A fitted model's guesses for real and hypothetical materials.

ML-r2SCAN+U run on Y2NiO4 (Cmce) finished: effective mass of holes in the c direction = 0.72 m₀
ML-r2SCAN+rVV10 run on Ag2ZnGeTe4 (I-42m) finished: effective mass of holes in the c direction = 0.52 m₀
ML-r2SCAN+rVV10 run on Tl5Br4F (Immm) finished: effective mass of holes in the c direction = 0.73 m₀
ML-r2SCAN+rVV10 run on Li2In2TeS3 (C2) finished: effective mass of holes in the c direction = 0.97 m₀
ML-r²SCAN run on KSmS2 (R-3m) finished: effective mass of holes in the c direction = 3.8 m₀
ML-r2SCAN+U run on Li2BeFeF7 (Imma) finished: effective mass of holes in the c direction = 12.2 m₀
ML-r²SCAN run on NpH3 (Cmc21) finished: effective mass of holes in the c direction = 7.0 m₀
ML-r²SCAN run on TlSbF4 (I41md) finished: effective mass of holes in the c direction = 2.84 m₀
ML-r²SCAN run on YAmV2O8 (I-4m2) finished: effective mass of holes in the c direction = 19.2 m₀
ML-r2SCAN+U run on Cu6TaO8Cl (P63/mmc) finished: effective mass of holes in the c direction = 4.9 m₀
ML-r2SCAN+rVV10 run on Cs3AlAs2 (P21/c) finished: effective mass of holes in the c direction = 2.77 m₀
ML-r²SCAN run on Zn2CaF6 (P-31m) finished: effective mass of holes in the c direction = 6.5 m₀
ML-r2SCAN+rVV10 run on Ba2OI2 (Cmme) finished: effective mass of holes in the c direction = 3.0 m₀
ML-r²SCAN run on Sc3LaO6 (R-3) finished: effective mass of holes in the c direction = 4.1 m₀
ML-r2SCAN+rVV10 run on SPtBr (P3m1) finished: effective mass of holes in the c direction = 1.74 m₀
ML-r2SCAN+rVV10 run on Ba2BiCoS5 (Pnma) finished: effective mass of holes in the c direction = 8.5 m₀
ML-r²SCAN run on BaCa2(AsO4)2 (R-3) finished: effective mass of holes in the c direction = 6.4 m₀
ML-r2SCAN+rVV10 run on K2MgSiTe4 (C2) finished: effective mass of holes in the c direction = 1.30 m₀
ML-r2SCAN+rVV10 run on CdIBr (P3m1) finished: effective mass of holes in the c direction = 4.7 m₀
ML-r2SCAN+U run on BaMnS3 (C2221) finished: effective mass of holes in the c direction = 1.33 m₀
ML-r²SCAN run on Ba3Nb2O8 (R-3m) finished: effective mass of holes in the c direction = 3.7 m₀
ML-r²SCAN run on Ca20P5Se2S3N5 (Cmcm) finished: effective mass of holes in the c direction = 1.10 m₀
ML-r2SCAN+rVV10 run on Sc2Al2H2I5Cl5 (P3m1) finished: effective mass of holes in the c direction = 11.0 m₀
ML-r2SCAN+rVV10 run on ZrHSI (R3m) finished: effective mass of holes in the c direction = 1.48 m₀